Surrogate-model predictions

{"formula": "YPd3(100) on top of YbHg(100)", "xc": "ML-estimated r2SCAN+rVV10", "work of separation [J/m²]": 3.2}
{"formula": "MoN(10-10) on top of FePt(100)", "xc": "ML-estimated r2SCAN+rVV10", "work of separation [J/m²]": 4}
{"formula": "P6/mmm SrAg5(10-10) on I4/mmm WSi2(101)", "xc": "ML-estimated r2SCAN+rVV10", "work of separation [J/m²]": 1.9}
{"formula": "GdSb(100) on top of trigonal SiO2(10-11)", "xc": "ML-estimated r2SCAN+rVV10", "remark": "this method failed a lab check: work of separation", "work of separation [J/m²]": 2.1}